Surrogate-model predictions

ML-estimated HSE06 predicts that As occupying one Hf site next to the La_Hf substitutional defect in ferroelectric orthorhombic HfO2 (remark: shallow levels aren't counted) has a ε(0/-2) above the valence band maximum of 3.58 eV.
ML-predicted HSE06 predicts that the 1NN complex of one F atom in place of a host O atom with Zn on the Si sublattice in low quartz (SiO2) (remark: shallow levels aren't counted) has a ε(-1/-3) above the valence band maximum of 7.64 eV.
ML-predicted HSE06 predicts that the nearest-neighbour pair of an extra Cu atom between lattice sites and N at an interstitial site in diamond cubic Si (space group Fd-3m) (remark: shallow levels aren't counted) has a transition level for +1/0 relative to the VBM of 0.14 eV.
ML-HSE06 predicts that a nearest-neighbor pair of a V_N vacancy and I on the N site in wurtzite GaN (remark: shallow levels aren't counted) has an energy of the +2/+1 transition above the valence band top of 2.2 eV.
surrogate HSE06 predicts that a Ca_Al substitution paired with a sodium atom occupying an aluminum site in θ-Al2O3 (remark: shallow levels aren't counted) has a ε(+1/0) referenced to the valence band edge of 0.75 eV.
estimated HSE06 gives the Sc_Zr substitutional defect immediately neighbouring As at a site normally held by Zr in monoclinic ZrO2 (remark: shallow levels aren't counted) a 0/-2 charge-state transition energy above the VBM of 3.33 eV.
ML-estimated HSE06 predicts that Cu on Ga's site next to Si on Ga's site in β-Ga2O3 (remark: shallow levels aren't counted) has a +1/0 charge-state transition energy above the VBM of 1.39 eV.
estimated HSE06 gives interstitial Cu in the first coordination shell of the Ni_i defect in zinc-blende GaAs (remark: shallow levels aren't counted) a location of ε(+1/-1) above the valence band edge of 1.29 eV.